Estimates, from a fitted model

For each compound: ML-estimated forbidden gap [eV]; ML-estimated total thermal conductivity [W/(m K)]; ML-estimated hardness [gigapascals]; ML-estimated static dielectric constant
rubidium barium niobium oxide RbBa$_2$Nb$_3$O$_{10}$ [P4/mmm, #123]: 3.3 1.64 6.2 58
SiSnS$_3$ [P2$_1$/c, #14]: 2.6 1.64 1.16 12.9
K5Sn2O7: 3.6 2.62 2.19 7.8
strontium mercury sulfide SrHgS$_2$: 2.2 0.87 1.50 15.8
Sn$_{0.52}$TePb$_{0.48}$: 0.07 1.93 0.403 378
RbCe2CuTe4: 1.2 0.89 1.53 13.0
Zn$_{0.4}$Cd$_{1.6}$SeTe: 1.6 1.97 0.96 10.0
DyI6K3: 3.7 0.60 0.464 6.1
ZnCl1.94I0.06: 6.0 1.49 0.73 5.6
BaPbGeSe$_4$: 1.8 0.55 1.45 21.0
Ag0.03Na4.97SnSb3: 0.71 0.93 1.34 17.1
Al0.88B0.12P: 2.3 14.6 7.6 10.4
indium silver selenide In$_9$AgSe$_{14}$: 1.3 1.37 1.80 12.9
cesium zirconium tungsten oxide CsZr$_{1.85}$W$_{0.15}$O$_6$: 3.9 2.18 6.1 16.2
neodymium gadolinium chromium oxide Nd$_{0.75}$Gd$_{0.25}$CrO$_3$: 3.1 3.18 12.6 21.0
indium gallium antimonide In$_{0.12}$Ga$_{0.88}$Sb [F$\bar{4}$3m, #216]: 0.60 9.0 3.95 16.2
In$_2$S$_{2.88}$Ir$_{0.12}$: 1.9 1.61 2.66 18.4
Ba$_7$TaGe$_2$NO$_4$: 0.56 0.77 3.55 22.3
silver gadolinium oxide AgGdO$_2$: 3.6 4.71 4.23 10.9
lanthanum cadmium gallium selenide La$_{0.03}$Cd$_4$Ga$_{0.97}$Se$_8$: 1.6 1.09 1.90 12.1
La3Dy0.2Gd0.8Se6: 1.4 0.89 2.32 21.6
Si$_{0.99}$Ge$_{0.01}$: 1.1 64 9.9 11.6
sodium mercury selenide Na$_2$HgSe$_2$: 1.8 0.79 0.70 12.5
NaZr1.116S4Si0.744: 2.4 1.34 2.75 15.4
GeS$_{0.2}$Se$_{0.8}$: 1.2 1.37 1.35 22.0
GeSSr$_3$: 0.9 0.85 2.41 19.9
potassium terbium niobium selenide KTb$_{0.94}$Nb$_{0.06}$Se$_4$: 1.7 1.08 1.75 11.4
lead strontium sulfide Pb$_{0.8}$Sr$_{0.2}$S: 1.2 0.93 1.17 84
Hg7.5As3PCl6: 2.0 0.466 0.81 16.9
BaSr$_2$GdO$_4$F [I4/mcm, #140]: 5.2 1.31 5.2 18.1
sodium niobium platinum sulfide NaNb$_2$PtS$_{10}$: 1.4 1.75 2.38 9.8
gallium tin oxide Ga$_{1.9}$Sn$_{0.1}$O$_3$ [C2/m, #12]: 4.8 9.1 11.8 11.8